# Neural-network predictions for materials that may not exist (not first-principles results)

Crystal	Theory	n-type SBH [eV]
BaO (001)/Pb (001) interface	ML-r²SCAN+rVV10 with HSE06 band edges	1.45
β-gallia-structured Ga2O3 (010)/Ir (001) interface	ML-r²SCAN+rVV10 with HSE06 band edges	1.25
LaInO3 (001)/Ni (111) interface	ML-r²SCAN+rVV10 with HSE06 band edges	1.58
AlN (10−10)/Ni (001) interface	ML-r²SCAN+rVV10 with HSE06 band edges	3.22
MgO (001)/CoAl (110) interface	ML-r²SCAN+rVV10 with HSE06 band edges	3.88
KTaO3 (110)/Nb (110) interface	ML-r²SCAN+rVV10 with HSE06 band edges	-0.39
CaF2 (110)/Bi (0001) interface	ML-r²SCAN+rVV10 with HSE06 band edges	4.99
TiAl(101) on YF3(111) (β-YF3 structure)	ML-r²SCAN+rVV10 with HSE06 band edges	3.29
YVO4 (110)/Tl (0001) interface	ML-r²SCAN+rVV10 with HSE06 band edges	0.25
Cr(110) on TiO2-ended BaTiO3(001) (cubic perovskite structure)	ML-r²SCAN+rVV10 with HSE06 band edges	-0.16
LiAlO2 (100)/Fe (110) interface	ML-r²SCAN+rVV10 with HSE06 band edges	2.34
LiTaO3 (10−10)/Ta (110) interface	ML-r²SCAN+rVV10 with HSE06 band edges	0.84
Ca-terminated CaSnO3 (010)/Cd (0001) interface	ML-r²SCAN+rVV10 with HSE06 band edges	0.71
Rh(111) on In2O3(110) (bixbyite structure)	ML-r²SCAN+rVV10 with HSE06 band edges	0.09
ZrO2-terminated BaZrO3 (001)/Ru (0001) interface	ML-r²SCAN+rVV10 with HSE06 band edges	1.79
YF3 (111)/Li (110) interface	ML-r²SCAN+rVV10 with HSE06 band edges	2.31
NaTaO3 (001)/Tl (0001) interface	ML-r²SCAN+rVV10 with HSE06 band edges	0.10
Os(0001) on NaCl(001) (rock salt structure)	ML-r²SCAN+rVV10 with HSE06 band edges	3.31
YF3 (111)/RuAl (110) interface	ML-r²SCAN+rVV10 with HSE06 band edges	3.97
Ca-terminated CaTiO3 (010)/Cu (001) interface	ML-r²SCAN+rVV10 with HSE06 band edges	0.96
polar orthorhombic hafnia-structured ZrO2 (210)/Y (0001) interface	ML-r²SCAN+rVV10 with HSE06 band edges	0.92
LaGaO3 (100)/Nb (110) interface	ML-r²SCAN+rVV10 with HSE06 band edges	1.39
CeO2 (111)/Ag (111) interface	ML-r²SCAN+rVV10 with HSE06 band edges	0.84
LaInO3 (010)/Os (0001) interface	ML-r²SCAN+rVV10 with HSE06 band edges	1.82
Sr-terminated SrZrO3 (101)/Zn (0001) interface	ML-r²SCAN+rVV10 with HSE06 band edges	1.76
TeO2 (100)/Ni (111) interface	ML-r²SCAN+rVV10 with HSE06 band edges	1.95
rutile-structured TiO2 (101)/Pb (001) interface	ML-r²SCAN+rVV10 with HSE06 band edges	0.40
Y2SiO5 (−111)/Tl (0001) interface	ML-r²SCAN+rVV10 with HSE06 band edges	2.73
Pt3Sn(111) on YVO4(110) (zircon structure)	ML-r²SCAN+rVV10 with HSE06 band edges	0.61
Ti(0001) on Ta3N5(110) (pseudobrookite structure)	ML-r²SCAN+rVV10 with HSE06 band edges	0.25
Y2SiO5 (001)/K (110) interface	ML-r²SCAN+rVV10 with HSE06 band edges	1.94
Co(0001) on SrHfO3(001) (orthorhombic perovskite structure)	ML-r²SCAN+rVV10 with HSE06 band edges	1.97